# Properties predicted by machine learning for real and hypothetical materials (not first-principles results)

ML-r²SCAN+U predicts that monoclinic K$_{3}$ThFeCoCl$_{11}$ [No. 15] has a mean electron mass of 25.7 m_e. ML-r²SCAN+rVV10 gives monoclinic RbUI$_{6}$ [No. 12] a hole mass of 1.53 m_e. ML-r2SCAN gives an orthorhombic Nb$_{4}$SnO$_{2}$(131) slab [No. 63] a surface energy of 1.29 J/m2. ML-r2SCAN predicts that crystalline PtRu on amorphous ZrO2 (remark: a learned potential made the glass) has a unrelaxed work of separation of 1.59 J/m². ML-HSE06 predicts that the (010) surface of Bi2SO4 [Fddd] (from the bulk band edges) has an ionization energy of 6.12 eV. ML-r2SCAN predicts that rhombohedral Cu$_{6}$Mg [No. 148] has a shear modulus of 43.7 GPa. ML-r²SCAN+rVV10 with HSE06 band edges predicts that the AlF$_{3}$ (10$\bar{1}$0)/CuZn (110) interface has an electron barrier of 2.45 eV. ML-HSE06 gives monoclinic Cs$_{3}$Mg$_{4}$SnP$_{5}$ [No. 12] a predicted band gap of 1.53 eV.